Approximate values from a learned model for known or invented materials (not simulated directly).

At the ML-r²SCAN+rVV10 with HSE06 band edges level, a trigonal selenium (10-10)/monoclinic gallium oxide (100) stack shows a valence band offset (film relative to the substrate) of 2.44 eV. According to ML-r²SCAN+rVV10 with HSE06 band edges, a tetragonal zinc fluoride (110)/rhombohedral iron borate (10-14) stack has a valence band offset (film relative to the substrate) of -1.38 eV. At the ML-r²SCAN+rVV10 with HSE06 band edges level, a cubic lead selenide (100)/trigonal titanium disulfide (0001) stack shows a valence band offset (film relative to the substrate) of 0.42 eV. At the ML-r²SCAN+rVV10 with HSE06 band edges level, a cubic lithium sulfide (110)/rock-salt nickel oxide (100) stack shows a valence band offset (film relative to the substrate) of -0.11 eV. At the ML-r²SCAN+rVV10 with HSE06 band edges level, a rhombohedral thallium antimony telluride (0001)/orthorhombic silicon diselenide (010) stack shows a valence band offset (film relative to the substrate) of 2.44 eV. According to ML-r²SCAN+rVV10 with HSE06 band edges, a tetragonal germanium dioxide (101)/cuprite cuprous oxide (111) stack has a valence band offset (film relative to the substrate) of -2.23 eV. At the ML-r²SCAN+rVV10 with HSE06 band edges level, I4/mmm BaO2(001) on Fd-3m Ge(100) shows a valence band offset (film relative to the substrate) of -1.59 eV. At the ML-r²SCAN+rVV10 with HSE06 band edges level, a cubic carbon (100)/CdZnS2 (100) (P-4m2) [zincblende (110)] stack shows a valence band offset (film relative to the substrate) of 0.70 eV. At the ML-r²SCAN+rVV10 with HSE06 band edges level, a distorted antiperovskite Ca3AsN (100)/orthorhombic scandium aluminate (100) stack, lattice match 2 shows a valence band offset (film relative to the substrate) of 4.61 eV. At the ML-r²SCAN+rVV10 with HSE06 band edges level, a cubic lithium chloride (100)/tetragonal magnesium fluoride (110) stack shows a valence band offset (film relative to the substrate) of 3.02 eV. At the ML-r²SCAN+rVV10 with HSE06 band edges level, Pm-3m SrTiO3(100) on P63/mmc InGaO3(0001) shows a valence band offset (film relative to the substrate) of 1.03 eV. At the ML-r²SCAN+rVV10 with HSE06 band edges level, a cubic cadmium telluride (110)/rutile-type cobalt(II) fluoride (100) stack shows a valence band offset (film relative to the substrate) of 1.91 eV. According to ML-r²SCAN+rVV10 with HSE06 band edges, a monoclinic titanium trisulfide (001)/cubic strontium fluoride (111) stack has a valence band offset (film relative to the substrate) of 3.56 eV. At the ML-r²SCAN+rVV10 with HSE06 band edges level, a hexagonal YCuO2 (10-10)/tetragonal digallium pentatelluride (100) stack shows a valence band offset (film relative to the substrate) of 0.00 eV. At the ML-r²SCAN+rVV10 with HSE06 band edges level, a cubic hafnium oxide (110)/tetragonal AgYTe2 (100) stack, lattice match 2 shows a valence band offset (film relative to the substrate) of -2.87 eV. According to ML-r²SCAN+rVV10 with HSE06 band edges, a cubic boron phosphide (100)/cubic platinum diphosphide (100) stack, lattice match 2 has a valence band offset (film relative to the substrate) of -0.01 eV. At the ML-r²SCAN+rVV10 with HSE06 band edges level, Fd-3m MgIn2S4(100) on P42/mnm SnO2(100) shows a valence band offset (film relative to the substrate) of 1.86 eV. According to ML-r²SCAN+rVV10 with HSE06 band edges, R-3m KLaS2(0001) on Cmc21 Zn2PN3(100) has a valence band offset (film relative to the substrate) of 1.10 eV. At the ML-r²SCAN+rVV10 with HSE06 band edges level, a cubic argon (100)/cubic gallium antimonide (100) stack shows a valence band offset (film relative to the substrate) of -6.49 eV. According to ML-r²SCAN+rVV10 with HSE06 band edges, a tetragonal barium peroxide (001)/cubic beryllium sulfide (110) stack has a valence band offset (film relative to the substrate) of 1.48 eV. At the ML-r²SCAN+rVV10 with HSE06 band edges level, P63/mmc GaS(0001) on R-3m LiRhO2(0001) shows a valence band offset (film relative to the substrate) of -1.03 eV. According to ML-r²SCAN+rVV10 with HSE06 band edges, P63/mmc CuScO2(10-10) on F-43m LiZnN(110) has a valence band offset (film relative to the substrate) of -0.66 eV. According to ML-r²SCAN+rVV10 with HSE06 band edges, Pnnm FeAs2(101) on I4/mmm Ba2ZnN2(001) has a valence band offset (film relative to the substrate) of -0.12 eV. At the ML-r²SCAN+rVV10 with HSE06 band edges level, I41/amd BaCu2O2(100) on P21 HfZrO4(001) [ferroelectric hafnia (100)] shows a valence band offset (film relative to the substrate) of 2.39 eV. According to ML-r²SCAN+rVV10 with HSE06 band edges, a trigonal SrMg2Sb2 (0001)/cubic Ca3SnO (110) stack has a valence band offset (film relative to the substrate) of -1.31 eV. According to ML-r²SCAN+rVV10 with HSE06 band edges, a tetragonal tungsten trioxide (001)/hexagonal molybdenum ditelluride (0001) stack has a valence band offset (film relative to the substrate) of -2.06 eV. At the ML-r²SCAN+rVV10 with HSE06 band edges level, a cubic cadmium sulfide (111)A/monoclinic zirconia (111) stack shows a valence band offset (film relative to the substrate) of 1.93 eV. According to ML-r²SCAN+rVV10 with HSE06 band edges, an orthorhombic lanthanum yttrium oxide (100)/cubic copper(I) bromide (110) stack has a valence band offset (film relative to the substrate) of -1.80 eV. According to ML-r²SCAN+rVV10 with HSE06 band edges, a monoclinic yttrium tantalate (001)/tetragonal copper indium diselenide (110) stack has a valence band offset (film relative to the substrate) of -3.31 eV. According to ML-r²SCAN+rVV10 with HSE06 band edges, a cubic bismuth orthosilicate (100)/tetragonal zinc silicon arsenide (110) stack has a valence band offset (film relative to the substrate) of -2.51 eV. According to ML-r²SCAN+rVV10 with HSE06 band edges, Fm-3m RbF(100) on R-3 CrCl3(0001) has a valence band offset (film relative to the substrate) of 0.81 eV. At the ML-r²SCAN+rVV10 with HSE06 band edges level, P21/m HfS3(001) on R-3c Al2O3(0001) shows a valence band offset (film relative to the substrate) of 0.24 eV.